Formula, Symmetry, System, Functional, Remark, Result
BeCu2HgTe2Se2, "R3, No. 146", -, ML-r2SCAN meta-GGA, -, vibrational Helmholtz energy A_vib at 50 K 27.7 meV per atom
Nb4Fe7Si, "P-3m1, No. 164", -, ML-r2SCAN meta-GGA, -, resistivity–mean free path product along the worst axis 25.8 ×10⁻¹⁶ Ω m²
La4SbSe3, "Pmmm, No. 47", -, ML-r2SCAN+rVV10, -, ε_2 at 2 eV excluding the intraband (Drude) term 3.16
Na3GeS3, "P21/c, No. 14", -, ML-r2SCAN+rVV10, -, vibrational energy at 0 K 33.8 meV per atom
ScZrGe2, "R-3m, No. 166", -, ML-r2SCAN meta-GGA, -, atomization energy per atom 5.13 eV atom⁻¹
V6RuSi, I4/m, -, ML-r2SCAN meta-GGA, -, "relative change in magnetic moment per unit volumetric strain, (dM/M)/(dV/V) 10.51"
Te3Ga, "P63cm, No. 185", -, ML-r2SCAN meta-GGA, -, transverse sound velocity 1.39 km s⁻¹
CaAu2Fe2, "P4/nmm, No. 129", -, ML-r2SCAN meta-GGA, -, plasma frequency along the direction where it is lowest 3.06 eV
SrYN10, Pmmm, -, ML-r2SCAN meta-GGA, -, ε_2 at 0.5 eV excluding the intraband (Drude) term 12.8
BiSe4S, "P2/m, No. 10", -, ML-r2SCAN meta-GGA, -, ratio of bulk to shear moduli (K/G) 2.61
Mg4Sn4Ru3Rh, "P-4m2, No. 115", -, ML-r2SCAN meta-GGA, -, total magnetic moment per atom 0.000 μB per atom
Y3Pd3Zn2, "Cmcm, No. 63", -, ML-r2SCAN meta-GGA, -, average interband contribution to Im(ε) in the 800–2500 nm range 47.2
CoNb2Al, "Cmcm, No. 63", -, ML-r2SCAN meta-GGA, -, average interband contribution to Im(ε) in the 800–2500 nm range 44.8
ScZnGaSi, "Pmmm, No. 47", -, ML-r2SCAN meta-GGA, "probably metallic, and in good metals electrons carry most of the heat", glass limit of κ_lat 1.02 W/m·K
a-(Al0.77Y0.23)2O3, -, -, ML-r2SCAN+rVV10, a learned potential made the glass, average cation coordination number 4.96
a-(Zr0.67Si0.33)O2, -, -, ML-r2SCAN+rVV10, a learned potential made the glass, average cation coordination number 5.57
YCd2, "P6/mmm, No. 191", -, ML-r2SCAN meta-GGA, -, mass density 7.10 g cm⁻³
Cs2PdSe2, "Immm, No. 71", -, ML-r2SCAN+rVV10 shifted to the HSE06 gap, -, refractive index at 589 nm 2.74
SrZn(CN2)2, "I41/acd, No. 142", -, ML-r2SCAN+SOC, -, E_g (r2SCAN+SOC) 3.86 eV
C12H30Cl3MnO6, R-3, -, ML-r2SCAN meta-GGA, -, r²SCAN energy gap without spin-orbit interaction 2.14 eV
Ba4La2Zn45C2N4, "Pmmm, No. 47", -, ML-r2SCAN meta-GGA, -, hyperbolic spectral bandwidth Δ(ħω) 0.000 eV
Y3BiO3, "C2/m, No. 12", C atom occupying an O lattice site, ML-HSE06 hybrid DFT, further charges may be stable, acceptor level (−/0) below E_c 0.71 eV
Nb2AlC contact to CdS(000-1), -, -, ML-r2SCAN with HSE06 band edges, this method failed a lab check, p-type Schottky barrier height 1.93 eV
Mg5Cd4As7, "P3, No. 143", at 300 K, ML-r2SCAN meta-GGA, -, frequency below which phonons contribute 50% of κ_L 28.5 cm^-1
zircon-type yttrium orthovanadate, -, Fe atom occupying an Y lattice site, ML-r2SCAN with HSE06 band edges, further charges may be stable, donor level (0/+) below E_c 3.90 eV
Be4NiO5, "Pca21, No. 29", -, ML-r2SCAN+U and PBEsol+U, -, piezoelectric voltage constant g_33 maximized over crystal orientation 15 mV m/N
SmZnSb2, "P4/nmm, No. 129", -, ML-r2SCAN+rVV10, -, transverse sound velocity 1.94 km s⁻¹
ScTiCu4Si2, I41/amd, -, ML-r2SCAN meta-GGA, -, "minimum principal-axis bare plasma energy ħω_p,min 2.85 eV"
Ag2ZnF4, Cmmm, -, ML-r2SCAN meta-GGA, -, effective longitudinal optical phonon frequency 34.8 meV
Cu2IrCl6, "P-1, No. 2", -, ML-r2SCAN+rVV10, -, spin polarization ratio at the Fermi level -91 %
La2Mo3O9, "I23, No. 197", -, ML-HSE06 hybrid DFT, -, estimated direct gap E_g^dir 1.25 eV
MgAsSe3, C2/m, -, ML-r2SCAN shifted to the HSE06 gap, -, optical birefringence (λ → ∞) 0.37